Read every value below as a machine-learned estimate of what the stated method would give, not as a calculation or measurement. Some random noise has been added.

For the 1NN complex of a vacant Ga site with Te on the As sublattice in In0.5Ga0.5As, with In and Ga in alternate (001) planes (the real alloy is mostly random), the surrogate HSE06 neutral-pair binding energy (positive when the pair is more stable than its separate neutral parts) is 2.0 eV.
The surrogate r2SCAN prediction for the work of separation (relaxed, with the impurity staying on whichever surface gives the lower energy) of an overlayer of Ta(110) on molybdenum disilicide-type MoSi2(001) with Mn at 7.6 atoms per nm² at the buried interface (remark: not checked against measurements) is 4.25 J/m².
Entry for Au(111)/Ti-ended Ti2SC(0001) (211 MAX structure) with 9.7e14 Cl atoms per square centimetre between film and substrate (remark: this method has passed no lab check, and failed one on pairs that react): surrogate r2SCAN+rVV10 work of separation after relaxation = 0.4 J/m².
This section concerns In occupying one Sc site with Sb on the O sublattice as its nearest neighbour in Sc2O3, whose pair stabilization energy (energy saved by combining two neutral defects into a neutral complex) in surrogate HSE06 is 0.0 eV.
